Estimates for ideal, clean interfaces

{"compound": "Ti2GaN(0001)/β-W(110)", "method": "ML-r2SCAN+rVV10", "separation work [J m⁻²]": 5.29}
{"compound": "P-3m1 Ta2C(0001) on Pm-3m NdCd(110)", "method": "ML-r2SCAN+rVV10", "separation work [J m⁻²]": 3.11}
{"compound": "ThN(100)/V(111)", "method": "ML-r2SCAN+rVV10", "separation work [J m⁻²]": 3.38}
{"compound": "Ag(111)/NbSe2(0001)", "method": "ML-r2SCAN+rVV10", "separation work [J m⁻²]": 1.17}
{"compound": "V6Si5(010)/ThN(100)", "method": "ML-r2SCAN+rVV10", "separation work [J m⁻²]": 2.45}
{"compound": "Ti3AlC(111)/AlB2(0001)", "method": "ML-r2SCAN+rVV10", "separation work [J m⁻²]": 6.03}
{"compound": "NbSe2(0001)/WS2(0001)", "method": "ML-r2SCAN+rVV10", "remark": "this method failed a lab check: work of separation", "separation work [J m⁻²]": 0.33}
{"compound": "Pnma SrNbO3(010) on P4/nmm CaHI(001)", "method": "ML-r2SCAN+rVV10", "remark": "this method failed a lab check: work of separation", "separation work [J m⁻²]": 0.78}